Rh(001) on InTaO4(010) (wolframite structure) / ML-r2SCAN+rVV10 with HSE06 band edges / n-SBH: 2.00 eV
Cr(110) on SrSnO$_3$(001) / ML-r2SCAN+rVV10 with HSE06 band edges / n-SBH: -0.25 eV
Mo(110) on BaO(110) / ML-r2SCAN+rVV10 with HSE06 band edges / n-SBH: 0.02 eV
Zn(0001) on Bi$_2$O$_3$(010) / ML-r2SCAN+rVV10 with HSE06 band edges / n-SBH: 1.08 eV